Estimates for ideal, clean interfaces

Calculations on a CsCl-type TiRe(111)/CsCl-type TbMg(110) junction with ML-predicted r²SCAN+rVV10 yield a work of separation of 3.09 J/m².
With ML-predicted r²SCAN+rVV10, we obtain for an orthorhombic Cu₂GeTe₃(101)/hexagonal Cr₂AlC(0001) junction a work of separation of 3.04 J/m².
Calculations on an α-B₆O(0001)/half-Heusler YNiSb(100) junction with ML-predicted r²SCAN+rVV10 yield a work of separation of 2.54 J/m².
With ML-predicted r²SCAN+rVV10, we obtain for P-31m Ta2N(11-2-1) on C2/m TaSb2(20-1) a work of separation of 2.54 J/m².
With ML-predicted r²SCAN+rVV10, we obtain for P63/mmc Pt2B(0001) on P-3m1 Ni2In3(0001) a work of separation of 2.97 J/m².
Calculations on an orthorhombic FeAl₆(111)/tetragonal MoO₂(001) junction with ML-predicted r²SCAN+rVV10 yield a work of separation of 2.34 J/m².
With ML-predicted r²SCAN+rVV10, we obtain for a cubic Laves phase ZrW₂(110)/tetragonal CuAlSe₂(110) junction (remark: this method failed a lab check: work of separation) a work of separation of 2.93 J/m².
Calculations on a MAX-phase Zr₂InN(0001)/α-Ga(111) junction with ML-predicted r²SCAN+rVV10 yield a work of separation of 3.5 J/m².
Calculations on a TiSi₂(010) [Fddd]/monoclinic TiO(001) junction with ML-predicted r²SCAN+rVV10 yield a work of separation of 2.38 J/m².
Calculations on Im-3m Ra(100) on Pm-3n Nb3Ge(100) with ML-predicted r²SCAN+rVV10 yield a work of separation of 1.8 J/m².
With ML-predicted r²SCAN+rVV10, we obtain for a cubic HfC(100)/cubic BAs(111)A junction (remark: this method failed a lab check: work of separation) a work of separation of 2.2 J/m².
With ML-predicted r²SCAN+rVV10, we obtain for a D03-ordered Fe₃Al(100)/hexagonal CrSb(10-10) junction a work of separation of 3.23 J/m².
Calculations on an orthorhombic ZrPtGe(100)/tetragonal YSi₂(101) junction with ML-predicted r²SCAN+rVV10 yield a work of separation of 3.45 J/m².
With ML-predicted r²SCAN+rVV10, we obtain for Fdd2 Y3Ge5(001) on P4/mmm FePt(101) a work of separation of 2.54 J/m².
Calculations on Pm-3m CoAl(110) on P21/m PbTi3O7(001) with ML-predicted r²SCAN+rVV10 (remark: this method failed a lab check: work of separation) yield a work of separation of 1.42 J/m².
Calculations on a cubic HgF₂(110)/antifluorite K₂Te(110) junction with ML-predicted r²SCAN+rVV10 yield a work of separation of 1.46 J/m².
With ML-predicted r²SCAN+rVV10, we obtain for P41212 Ti5Si4(001) on Pm-3n Mo3Ga(110) a work of separation of 4.72 J/m².
With ML-predicted r²SCAN+rVV10, we obtain for the Os(0001)–Al-terminated Ti₃AlC₂(0001) (312 MAX structure) interface (remark: this method has passed no lab check, and failed one on pairs that react) a work of separation of 4.44 J/m².
With ML-predicted r²SCAN+rVV10, we obtain for a rhombohedral perovskite LaCuO₃(01-12)/sulvanite-type Cu₃VSe₄(100) junction (remark: this method failed a lab check: work of separation) a work of separation of 1.15 J/m².
Calculations on Cmcm SrSn(111) on Cmcm ScGe(111) with ML-predicted r²SCAN+rVV10 yield a work of separation of 1.22 J/m².
Calculations on a D88 Ti₅Si₃(10-10)/cubic Ta₃Al₂C(100) junction with ML-predicted r²SCAN+rVV10 yield a work of separation of 4.1 J/m².
Calculations on a body-centered cubic Nb(110)/orthorhombic ZrTe₅(021) junction with ML-predicted r²SCAN+rVV10 yield a work of separation of 2.35 J/m².
With ML-predicted r²SCAN+rVV10, we obtain for a monoclinic Pb₂O₃(100)/cubic ZnSe(110) junction a work of separation of 0.84 J/m².
With ML-predicted r²SCAN+rVV10, we obtain for the La(111)–MgF₂(101) (rutile structure) interface (remark: this method failed a lab check: a work of adhesion's change between two substrates) a work of separation of 0.73 J/m².